AuAlSiS4 in I-4, (100) surface, from the bulk band edges
functional: ML-DFT-HSE06
IP: 7.32 eV

Bi₂F₄Te in R-3m, (10-14)-oriented surface, from the bulk band edges
functional: ML-DFT-HSE06
IP: 5.47 eV

Ba₂BiCoO₅ in Ima2, (102)-oriented surface, from the bulk band edges
functional: ML-r2SCAN+U
IP: 4.04 eV

Ba3SrTa2O9 in P-3m1, (01-11) surface, from the bulk band edges
functional: ML-DFT-r2SCAN
IP: 4.01 eV

PbFeV2O7 in P21/c, (100) surface, from the bulk band edges
functional: ML-r2SCAN+U
IP: 4.94 eV

Ca8N4S in F-43m, (110) surface, from the bulk band edges
functional: ML-DFT-r2SCAN
IP: 2.62 eV

Ba₂MoO₁₀P₂ in P-1, (111)-oriented surface, from the bulk band edges
functional: ML-DFT-r2SCAN
IP: 7.10 eV

CrS₃Sc in Pnma, (121)-oriented surface, from the bulk band edges
functional: ML-DFT-HSE06
IP: 6.76 eV

CaMg7TiSi7F48 in P-1, (021) surface, from the bulk band edges
functional: ML-DFT-HSE06
IP: 11.81 eV

Cr₃CsS₅ in C2/m, (131)-oriented surface, from the bulk band edges
functional: ML-DFT-HSE06
IP: 5.44 eV

O₁₀S₃Sc₂ in C2/c, (130)-oriented surface, from the bulk band edges
functional: ML-DFT-HSE06
IP: 8.04 eV

Sr2MgMoO6 in C2/m, (130) surface, from the bulk band edges
functional: ML-DFT-r2SCAN
IP: 6.56 eV